Surrogate-model predictions

| crystal | functional | remark | work of separation W_sep [J/m^2] |
|---|---|---|---|
| W(100) (Im-3m) deposited on AgCd2GaS4(100) (Pmn21) | ML-r2SCAN+rVV10 | this method failed a lab check: work of separation | 2.77 |
| NdOBr(001) (P4/nmm) deposited on SrTiN2(001) (P4/nmm) | ML-r2SCAN+rVV10 | - | 0.42 |
| Fm-3m Pb(100) on C2/m Hf2Te(100) | ML-r2SCAN+rVV10 | - | 1.24 |
| BaNbO3(110) (Pm-3m) deposited on Pd2Ge(10-10) (P-62m) | ML-r2SCAN+rVV10 | - | 1.43 |
| RuP2(101) (Pnnm) deposited on InAs(100) (F-43m) | ML-r2SCAN+rVV10 | - | 2.19 |
| PdS(110) (P42/m) deposited on BP(110) (F-43m) | ML-r2SCAN+rVV10 | - | 1.4 |
| HgPo(100) (Fm-3m) deposited on TiW(110) (Fd-3m) [bcc (110)] | ML-r2SCAN+rVV10 | - | 2.61 |
| Zr2Si(001) (I4/mcm) deposited on GaBO3(10-11) (R-3c) | ML-r2SCAN+rVV10 | this method failed a lab check: work of separation | 2.74 |